# Properties predicted by machine learning for materials that may not exist

crystal & symmetry & case & theory & defect formation energy [eV] \\
\hline
YZn13 & Fm-3c & neutral Y vacancy, Y-rich & ML-r²SCAN & 3.08 \\
Co2S2O9 & C2 & neutral Co vacancy, Co-rich & ML-r²SCAN+rVV10 & 5.64 \\
MgPd$_5$Si & P4/mmm & neutral Pd monovacancy (VPd), Pd-rich regime & ML-r²SCAN & 1.41 \\
ordered Hg$_{0.5}$Zn$_{0.5}$Se & Pmn2$_1$ & neutral Zn monovacancy (VZn), Zn-rich regime & ML-r²SCAN+rVV10 & 2.86 \\
AgSc$_4$O$_{10}$ & Cm & neutral O monovacancy (VO), O-rich regime & ML-r²SCAN & -0.01 \\
CsSiGeS4 & I-42d & neutral S vacancy, S-rich & ML-r²SCAN & 1.43 \\
CuAs2O4 & P42/mbc & neutral Cu vacancy, Cu-rich & ML-r²SCAN+U & 3.01 \\
K$_7$Ag$_{36}$Te$_{22}$ & Fm$\bar{3}$m & neutral Te monovacancy (VTe), Te-rich regime & ML-r²SCAN+rVV10 & 1.42 \\
TlGaZrCl$_6$ & I$\bar{4}$ & neutral Cl monovacancy (VCl), Cl-rich regime & ML-r²SCAN+rVV10 & 3.63 \\
Ni3Sn9Te12S2 & R-3m & neutral Te vacancy, Te-rich & ML-r²SCAN+rVV10 & 1.33 \\
InH3WC4N6 & P-1 & neutral N vacancy, N-rich & ML-r²SCAN & 1.93 \\
Ir$_6$Ge$_5$ & P2$_1$/m & neutral Ir monovacancy (VIr), Ir-rich regime & ML-r²SCAN & 0.47 \\